{"formula": "1L-PtS₂ on a CoSi₂ (110) electrode", "xc": "ML-r2SCAN+rVV10 with HSE06 band edges", "remark": "this method failed a lab check", "electron injection barrier [eV]": 1.10}
{"formula": "glassy Ge₀.₄₆S₀.₃₅Sb₀.₁₄Si₀.₀₅", "xc": "ML-r2SCAN+D3", "remark": "a learned potential made the glass", "estimated bandgap without tail states [eV]": 1.30}
{"formula": "CeGeO4", "sg": "I41/amd", "xc": "ML-HSE06", "remark": "without LO-TO splitting", "highest phonon wavenumber at q = 0 (without LO–TO splitting) [cm^-1]": 829}
{"formula": "Sr₂Ca₃Au₂(001) surface", "sg": "C2/m", "xc": "ML-r2SCAN", "surface energy σ [J/m²]": 0.47}
{"formula": "1L-PtSe₂ on an Ag (100) electrode", "xc": "ML-r2SCAN+rVV10", "energy per unit area to separate the interface into unrelaxed slabs [J/m²]": 0.91}
{"formula": "SrNiF₆ (11-20) (R-3m) with a WC (10-10) (P-6m2) overlayer", "xc": "ML-r2SCAN+rVV10 with HSE06 band edges", "remark": "this method failed a lab check", "electron injection barrier [eV]": 0.57}
{"formula": "Ca₃CdO₄", "sg": "P4/mmm", "xc": "ML-r2SCAN", "ion-clamped dielectric constant (r²SCAN)": 3.97}
{"formula": "TiSb/Si (110) Schottky contact", "xc": "ML-r2SCAN with HSE06 band edges", "remark": "this method failed a lab check", "electron injection barrier [eV]": 0.34}
{"formula": "HfO₂(101) surface", "sg": "Immm", "xc": "an ML model of the study of adsorption in HSE06 (starting from r2SCAN's structures)", "O adsorption energy (HSE06) [eV]": 2.87}
{"formula": "Sr2STcN2", "sg": "I4mm", "xc": "ML-PBEsol with spin–orbit coupling", "bulk resistivity at room temperature [uOhm cm]": 54}
{"formula": "CaMnNb6InW2O24", "sg": "C2/c", "case": "interstitial O, in the growth that favours it most", "xc": "ML-r2SCAN with HSE06 band edges", "remark": "further charges may be stable", "E_form (EF at midgap) [eV]": 1.37}
{"formula": "HfSiO₄ (101) (I4₁/amd)/LaP (100) (Fm-3m)", "xc": "ML-r2SCAN+rVV10 with HSE06 band edges", "barrier height for holes going from HfSiO₄ to LaP [eV]": -4.00}